{"formula": "Ga6Cu5Au9", "sg": "Imm2", "xc": "ML-r²SCAN", "imaginary part of the interband dielectric function at 0.75 eV": 80}
{"formula": "Ag2ZnFeF7", "sg": "Imma", "case": "(110) surface, from the bulk band edges", "xc": "ML-r²SCAN", "electron affinity (EA) [eV]": 4.99}